1. hexagonal Co(0001)/orthorhombic perovskite BaTiO₃(100) stack: ML-r2SCAN+rVV10 with HSE06 band edges (remark: this method failed a lab check) Schottky barrier to the conduction band 0.42 eV
2. Fddd TiSi2(111) on Imma Zn2SnO4(010) [spinel (110)]: ML-r2SCAN+rVV10 with HSE06 band edges (remark: this method failed a lab check) Schottky barrier to the conduction band 0.09 eV
3. hexagonal TaB₂(101̄1)/cubic CdS(100) stack: ML-r2SCAN+rVV10 with HSE06 band edges (remark: this method failed a lab check) Schottky barrier to the conduction band 0.45 eV
4. Cmcm ZrGe2(010) on Pm-3m LaAlO3(110): ML-r2SCAN+rVV10 with HSE06 band edges (remark: this method failed a lab check) Schottky barrier to the conduction band 0.70 eV
5. tetragonal Sn(100)/γ-Sr₂GeSe₄(100) stack: ML-r2SCAN+rVV10 with HSE06 band edges (remark: this method failed a lab check) Schottky barrier to the conduction band 0.82 eV
6. Pm-3m TmAu(110) on P63/mmc BN(0001), fit 2: ML-r2SCAN+rVV10 with HSE06 band edges (remark: this method failed a lab check; 4f levels left out) Schottky barrier to the conduction band 1.43 eV
7. hexagonal AuSn(101̄0)/cubic NaCl(100) stack: ML-r2SCAN+rVV10 with HSE06 band edges (remark: this method failed a lab check) Schottky barrier to the conduction band 3.10 eV
8. cubic Pd₃Sn(100)/monoclinic Y₂SiO₅(201̄) stack, coincidence cell 2: ML-r2SCAN+rVV10 with HSE06 band edges (remark: this method failed a lab check) Schottky barrier to the conduction band 3.16 eV